Machine-learning estimates, not calculations

Fm-3m K2PtCl6(111) on R-3m BaSiF6(11-20) was studied in ML-r2SCAN+rVV10, where its interfacial work of separation equals 0.33 J m-2. the BaNb7O9 (001)/Ir3Ge7 (110) interface was studied in ML-r2SCAN+rVV10, where its interfacial work of separation equals 1.1 J m-2. the OsP2 (101)/AgAlO2 (10-10) interface was studied in ML-r2SCAN+rVV10, where its interfacial work of separation equals 1.24 J m-2. Within ML-r2SCAN+rVV10, the NbGa3 (112)/RbErS2 (10-14) interface (remark: this method failed a lab check: work of separation) is found to have an interfacial work of separation of 0.82 J m-2. Within ML-r2SCAN+rVV10, the Ti2AlC (0001)/Ar (100) interface (remark: this method failed a lab check: work of separation) is found to have an interfacial work of separation of 0.2 J m-2. the NbIr (100)/GeS (100) interface was studied in ML-r2SCAN+rVV10 (remark: this method failed a lab check: work of separation), where its interfacial work of separation equals 3.17 J m-2. the CdSnP2 (110)/MgI2 (0001) interface was studied in ML-r2SCAN+rVV10, where its interfacial work of separation equals 0.18 J m-2. Within ML-r2SCAN+rVV10, Bi(0001) on RhSi(001) (FeSi structure) (remark: this method has passed no lab check, and failed one on pairs that react) is found to have an interfacial work of separation of 0.97 J m-2. Pb (001)/BN (110) (zinc blende type) was studied in ML-r2SCAN+rVV10 (remark: this method failed its lab check), where its interfacial work of separation equals 0.59 J m-2. Within ML-r2SCAN+rVV10, the Ba2PbO4 (110)/cubic GaN (100) interface is found to have an interfacial work of separation of 2.59 J m-2. Within ML-r2SCAN+rVV10, Fd-3m MgAl2O4(100) on Fm-3m Rb2O(111) is found to have an interfacial work of separation of 0.86 J m-2. Within ML-r2SCAN+rVV10, Pm-3m LuPd(110) on P21/m ZrTe3(10-1) is found to have an interfacial work of separation of 1.89 J m-2. the Sr3V2O8 (0001)/GaP (110) interface was studied in ML-r2SCAN+rVV10, where its interfacial work of separation equals 0.43 J m-2. Within ML-r2SCAN+rVV10, the BaSnO3 (100)/CuAlTe2 (110) interface is found to have an interfacial work of separation of 1.41 J m-2. Fm-3m K2S(110) on F-43m SiC(100) was studied in ML-r2SCAN+rVV10, where its interfacial work of separation equals 1.52 J m-2. the Ta2Ni (211)/Ir2P (100) interface was studied in ML-r2SCAN+rVV10, where its interfacial work of separation equals 6.82 J m-2.